Machine-learning estimates, not calculations

Compound & Space group & System & Functional & Remark & Result \\
\hline
polar orthorhombic hafnium oxide & Pca2$_{1}$ & defect pair of a Ti substitutional on Hf and Fe in an interstitial position (Ti$_{Hf}$–Fe$_{i}$) & ML-estimated hybrid DFT (HSE06) & shallow levels aren't counted & (3+/2+) defect level above the top of the valence band 1.82 eV \\
cubic C (carbon) & Fd$\bar{3}$m & Bi-vacancy complex (Bi$_{C}$–V$_{C}$) & ML-hybrid DFT (HSE06) & - & association energy for p-type limit, E$_{F}$ = E$_{v}$ (positive means attraction) 7.92 eV \\
monoclinic ordered Hf$_{0.5}$Zr$_{0.5}$O$_{2}$ & Pc & defect pair of a Ti substitutional on Zr and K in an interstitial position (Ti$_{Zr}$–K$_{i}$), modeled as an ordered alloy & ML-hybrid DFT (HSE06) & - & association energy for Fermi level at the host's own trapped hole's level (positive means attraction) 0.24 eV \\
orthorhombic disilicon dinitride oxide & - & N-vacancy-assisted migration of N-site C, 2+ charge state & ML-DFT (r2SCAN) & - & migration barrier 3.83 eV \\
beta-silicon nitride & - & defect pair of a Re substitutional on Si and Mn in an interstitial position (Re$_{Si}$–Mn$_{i}$) & estimated hybrid DFT (HSE06) & - & association energy for Re$_{Si}^{×}$ + Mn$_{i}^{×}$ -> (Re$_{Si}$–Mn$_{i}$)$^{×}$ (positive means attraction) 1.5 eV \\
HfSiO4 & I41/amd & Ga on Hf's site next to interstitial O & ML-predicted hybrid DFT (HSE06) & - & association energy for n-type limit, E$_{F}$ = E$_{c}$ (positive means attraction) -1.56 eV \\
CuAu-I ordered In$_{0.5}$Ga$_{0.5}$As & P$\bar{4}$m2 & defect pair of a Sn substitutional on In and Be in an interstitial position (Sn$_{In}$–Be$_{i}$), modeled as an ordered alloy & ML-predicted hybrid DFT (HSE06) & - & association energy for Sn$_{In}^{•}$ + Be$_{i}^{••}$ + 2 e⁻ -> (Sn$_{In}$–Be$_{i}$)$^{•}$ (positive means attraction) -0.17 eV \\
zinc-blende ZnS & - & defect pair of a Re substitutional on Zn and Fe in an interstitial position (Re$_{Zn}$–Fe$_{i}$) & ML-hybrid DFT (HSE06) & - & association energy for Re$_{Zn}^{×}$ + Fe$_{i}^{×}$ -> (Re$_{Zn}$–Fe$_{i}$)$^{×}$ (positive means attraction) 0.59 eV \\
AlN (aluminum nitride) & - & defect pair of a Sc substitutional on Al and a Zr substitutional on Al (Sc$_{Al}$–Zr$_{Al}$) & estimated hybrid DFT (HSE06) & - & association energy for neutral pair from neutral constituents (positive means attraction) 0.35 eV \\
zinc-blende Si$_{0.5}$Ge$_{0.5}$ & - & defect pair of an As substitutional on Ge and an As substitutional on Si (As$_{Ge}$–As$_{Si}$), modeled as an ordered alloy & estimated hybrid DFT (HSE06) & shallow levels aren't counted & (2+/+) defect level above the top of the valence band 0.52 eV \\
ZnO (zinc oxide) & - & defect pair of a Zr substitutional on Zn and an O vacancy (Zr$_{Zn}$–V$_{O}$) & ML-hybrid DFT (HSE06) & - & association energy for Zr$_{Zn}^{••}$ + V$_{O}^{×}$ -> (Zr$_{Zn}$–V$_{O}$)$^{••}$ (positive means attraction) -0.3 eV \\
monoclinic zirconia & P2$_{1}$/c & defect pair of a Fe substitutional on Zr and a W substitutional on Zr (Fe$_{Zr}$–W$_{Zr}$) & ML-estimated hybrid DFT (HSE06) & shallow levels aren't counted & donor ionization energy (+/0) 2.33 eV \\
4H-SiC & P63mc & Cl on C's site next to Pt on Si's site & surrogate hybrid DFT (HSE06) & shallow levels aren't counted & (3+/2+) defect level above the top of the valence band 0.02 eV \\
rutile titanium dioxide & - & defect pair of a Cu substitutional on Ti and F in an interstitial position (Cu$_{Ti}$–F$_{i}$) & surrogate hybrid DFT (HSE06) & - & association energy for E$_{F}$ = E$_{v}$ + E$_{g}$/2 (positive means attraction) 0.19 eV \\
α-quartz SiO2 & P3221 & As on Si's site next to interstitial Na & ML-hybrid DFT (HSE06) & - & association energy for As$_{Si}^{•}$ + Na$_{i}^{•}$ -> (As$_{Si}$–Na$_{i}$)$^{••}$ (positive means attraction) -1.27 eV \\
GaN & P63mc & Br migration by the vacancy mechanism, wurtzite, on N's site, paired with a vacancy of N, charge +3 & ML-estimated hybrid DFT (HSE06) & - & migration barrier 4.05 eV \\
alpha-quartz germanium dioxide & P3$_{1}$21 & defect pair of a K substitutional on Ge and vanadium in an interstitial position & ML-hybrid DFT (HSE06) & - & association energy for neutral pair from neutral constituents (positive means attraction) 7.33 eV \\
orthorhombic yttrium fluoride & - & interstitial Ge diffusion, neutral charge state & estimated hybrid DFT (HSE06) & - & migration barrier 0.64 eV \\
Si (silicon) & - & defect pair of substitutional Al and Mn in an interstitial position (Al$_{Si}$–Mn$_{i}$) & ML-hybrid DFT (HSE06) & shallow levels aren't counted & donor ionization energy (+/0) 0.26 eV \\
beta-gallium oxide & - & defect pair of a Mn substitutional on Ga and a Ga self-interstitial (Mn$_{Ga}$–Ga$_{i}$) & surrogate hybrid DFT (HSE06) & shallow levels aren't counted & (3+/2+) defect level above the top of the valence band 1.23 eV \\
zircon (ZrSiO$_{4}$) & - & defect pair of an Al substitutional on Si and a W substitutional on Zr (Al$_{Si}$–W$_{Zr}$) & estimated hybrid DFT (HSE06) & - & association energy for E$_{F}$ = E$_{v}$ + E$_{g}$/2 (positive means attraction) 0.71 eV \\
Ag & Fm-3m & Sn migration by the vacancy mechanism, fcc, on Ag's site, paired with a vacancy of Ag & surrogate DFT (r2SCAN) & - & migration barrier 0.61 eV \\
InP (indium phosphide) & - & defect pair of an Al substitutional on In and Ni in an interstitial position (Al$_{In}$–Ni$_{i}$) & ML-hybrid DFT (HSE06) & shallow levels aren't counted & (+/0) defect level above the top of the valence band 0.39 eV \\
c-indium oxide & - & defect pair of a Ca substitutional on In and a Sn substitutional on In (Ca$_{In}$–Sn$_{In}$) & ML-estimated hybrid DFT (HSE06) & - & association energy for neutral pair from neutral constituents (positive means attraction) 2.46 eV \\